Estimated by a model fitted to DFT

[ML-predicted r2SCAN+rVV10] tetragonal Ag₂ZnSnS₄(103) with a hexagonal WC(112̄0) overlayer (remark: this method failed a lab check: work of separation): work of separation = 2.93 J/m²
[ML-predicted r2SCAN+rVV10] R32 Ni3Se2(11-20) on Pm-3m CsCl(110) (remark: this method failed a lab check: work of separation): work of separation = 0.96 J/m²
[ML-predicted r2SCAN+rVV10] orthorhombic PtF₄(010) with a TiO₂(101) [P4₂/mnm] overlayer: work of separation = 1.02 J/m²
[ML-predicted r2SCAN+rVV10] cubic SrTe(100) with a hexagonal Mg(0001) overlayer (remark: this method failed a lab check: work of separation): work of separation = 0.4 J/m²
[ML-predicted r2SCAN+rVV10] tetragonal WSi₂(110) with a cubic Cu(100) overlayer: work of separation = 3.45 J/m²
[ML-predicted r2SCAN+rVV10] Pm-3m ZrRh3(111) on R-3m Pt2Te3(0001): work of separation = 2.01 J/m²
[ML-predicted r2SCAN+rVV10] Fm-3m YSe(100) on I41/amd ZrSiO4(110) (remark: this method failed a lab check: work of separation): work of separation = 0.85 J/m²
[ML-predicted r2SCAN+rVV10] hexagonal RhTe(101̄0) with an orthorhombic IrGe(001) overlayer: work of separation = 1.37 J/m²
[ML-predicted r2SCAN+rVV10] rhombohedral SnSb₂Te₄(0001) with a cubic TmAu(111) overlayer (remark: this method failed a lab check: work of separation): work of separation = 1.96 J/m²
[ML-predicted r2SCAN+rVV10] CoAl(110) on B-ended Ta2B(001) (CuAl2 structure) (remark: this method has passed no lab check, and failed one on pairs that react): work of separation = 4.2 J/m²
[ML-predicted r2SCAN+rVV10] tetragonal MnPt(110) with a cubic Au(111) overlayer: work of separation = 2.92 J/m²
[ML-predicted r2SCAN+rVV10] cubic ThTe(111) with a cubic SrHg(100) overlayer: work of separation = 1.72 J/m²